Provenance: each value below was estimated by a machine-learned model emulating the named method, and none was calculated or measured. Some random noise has been added.

In ML-predicted DFT (r2SCAN), the interface segregation energy (lowest-energy interface site minus semiconductor bulk site) associated with Mg substituting for Si where TaC meets Si (110) (remark: an idealized interface) is -2.9 eV.
For reference, the ML-predicted DFT (r2SCAN) interfacial segregation energy for Ge substituting for Si sitting between the VN (rock salt) film and the Si (001) surface (remark: an idealized interface) is 0.3 eV.
[ML-predicted DFT (r2SCAN)] The minimum segregation energy (interface minus semiconductor interior, at the most favourable site) for substitutional N on the Si site at the interface between CoSi<sub>2</sub> (fluorite type) and Si (110) (remark: an idealized interface) is -1.2 eV.
As for the W_i defect at the buried interface of a-Ti<sub>0.8</sub>Si<sub>0.2</sub>O<sub>2</sub>-covered SiGe (001) (remark: an idealized interface; a learned potential made the glass), the dopant segregation energy with ML-predicted DFT (r2SCAN) comes out at about -0.8 eV.
In the case of the Cr interstitial in the interfacial region of RhGa (relaxed from COD 1540930)/Si (111) (remark: an idealized interface), the bulk-to-interface transfer energy (dopant energy at the best interface site minus that in the semiconductor) from ML-predicted DFT (r2SCAN) is -2.0 eV.
What does ML-predicted DFT (r2SCAN) give for the segregation energy (energy change on moving the dopant from inside the semiconductor to its most stable interface site) of the Bi-on-Si substitution at the interface of Si (001) with an overlayer of LaZn<sub>4</sub> (relaxed from COD 2018489) (remark: an idealized interface)? -1.4 eV.
For P substituting for Si at the interface of Os (hcp) on SiGe (001) (remark: an idealized interface), the segregation energy (negative when the best interface site is more stable than a site inside the semiconductor) expected from ML-predicted DFT (r2SCAN) is -0.5 eV.
ML-predicted DFT (r2SCAN) puts the interfacial dopant segregation energy for Mo<sub>2</sub>B (relaxed from COD 1511240) on Si (001) with interstitial Cr at the interface (remark: an idealized interface) at -2.0 eV.
Result for Rh<sub>2</sub>Sb on Si (110) with the Mn interstitial at the interface (remark: an idealized interface), ML-predicted DFT (r2SCAN) level, segregation energy: -1.77 eV.
Our ML-predicted DFT (r2SCAN) estimate of the interface segregation energy (referenced to the dopant inside the semiconductor, negative if the best interface site attracts it) for an extra Zr atom between lattice sites at the plane of contact between TiAl<sub>3</sub> and Ge (111) (remark: an idealized interface) is -2.8 eV.
Within the ML-predicted DFT (r2SCAN) approximation, the bulk-to-interface segregation energy for Sn substituting for Ge at the buried interface of RhGe (MnP type)-covered Ge (001) (remark: an idealized interface) takes the value about -0.37 eV.
Within the ML-predicted DFT (r2SCAN) approximation, the interface segregation energy (referenced to the dopant inside the semiconductor, negative if the best interface site attracts it) for Ti<sub>3</sub>Rh<sub>5</sub> on Si (110) with substitutional Zn at the interface (remark: an idealized interface) takes the value -1.8 eV.
With ML-predicted DFT (r2SCAN), the interfacial segregation energy for a single vanadium interstitial in the interfacial region of a-Y<sub>0.6</sub>B<sub>0.4</sub>O<sub>1.5</sub>/Si (001) (remark: an idealized interface; a learned potential made the glass) is -0.5 eV.
The table lists the ML-predicted DFT (r2SCAN) segregation energy per atom (most stable interface position minus a position inside the semiconductor) for the NiSi<sub>2</sub> (fluorite type)/Si (110) heterointerface hosting the Fe_i defect (remark: an idealized interface) as -1.8 eV.
The ML-predicted DFT (r2SCAN) number for the segregation energy (best interface site versus semiconductor bulk, negative values favour pile-up) of interstitial vanadium at the interface between a-Y<sub>0.8</sub>Al<sub>0.2</sub>O<sub>1.5</sub> and Si (001) (remark: an idealized interface; a learned potential made the glass) is -0.1 eV.
ML-predicted DFT (r2SCAN) | an interstitial vanadium atom at the boundary between Si (001) and a film of WGe<sub>2</sub> (remark: an idealized interface) | segregation energy (best interface site versus semiconductor bulk, negative values favour pile-up) | -1.4 eV
ML-predicted DFT (r2SCAN) | an extra Hf atom between lattice sites at the interface between Y<sub>2</sub>Au and Ge (001) (remark: an idealized interface) | segregation energy (energy change on moving the dopant from inside the semiconductor to its most stable interface site) | -1.56 eV
Method: ML-predicted DFT (r2SCAN); property: best-site segregation energy; structure: an interface between Zr<sub>2</sub>Si and SiGe (110) containing Na at an interstitial site (remark: an idealized interface); value: -0.99 eV.
